Approximate values from a learned model (not first-principles results)

[ML-r2SCAN+rVV10] glassy hafnium lanthanum oxynitride (La/(Hf+La) = 0.13, N/(N+O) = 0.33) (remark: a learned potential made the glass): mean number of nearest neighbours around a cation = 6.10
[ML-r2SCAN+rVV10] glassy Si0.64K0.36O1.46 (remark: a learned potential made the glass): mean number of nearest neighbours around a cation = 4.91
[ML-r2SCAN+rVV10] glassy Ca0.53Al0.24Si0.23O1.35 (remark: a learned potential made the glass): mean number of nearest neighbours around a cation = 5.08
[ML-r2SCAN+rVV10] glassy Ti0.48Si0.37Zr0.15O2 (remark: a learned potential made the glass): mean number of nearest neighbours around a cation = 4.92
[ML-r2SCAN+rVV10] glassy Zn0.74Hf0.18Sn0.08O1.26 (remark: a learned potential made the glass): mean number of nearest neighbours around a cation = 4.70
[ML-r2SCAN+rVV10] glassy Nb0.52Ti0.36Zn0.07Si0.05O2.19 (remark: a learned potential made the glass): mean number of nearest neighbours around a cation = 5.42
[ML-r2SCAN+rVV10] glassy La0.45Al0.41Ta0.14O1.64 (remark: a learned potential made the glass): mean number of nearest neighbours around a cation = 5.81
[ML-r2SCAN+rVV10] glassy Si0.43B0.4P0.09Li0.08O1.725 (remark: a learned potential made the glass): mean number of nearest neighbours around a cation = 3.62